formula & space group & functional & remark & result \\
\hline
amorphous Hf73Ge16Al11 oxide & - & ML-r²SCAN+rVV10 & a learned potential made the glass & formation energy E$_{f}$ -3.4 eV per atom \\
InGa$_{2}$Sb$_{3}$ & P3m1 & ML-r²SCANh & - & total (electronic + ionic) dielectric constant 16 \\